Estimates for ideal, clean interfaces

cubic K2Se(111)/β-PbF2(111) junction; ML-predicted r2SCAN+rVV10; work of separation: 0.35 J/m²
α-Pt2Si(100)/cubic BaS(100) junction; ML-predicted r2SCAN+rVV10 (remark: this method failed a lab check: work of separation); work of separation: 0.95 J/m²
Sr(111) on MoO2(010) (tugarinovite structure); ML-predicted r2SCAN+rVV10 (remark: this method has passed no lab check, and failed one on pairs that react); work of separation: 2.48 J/m²
AgMg(110) on top of olivine-type BeAl2O4(101); ML-predicted r2SCAN+rVV10 (remark: this method failed a lab check: a work of adhesion's change between two substrates); work of separation: 1.39 J/m²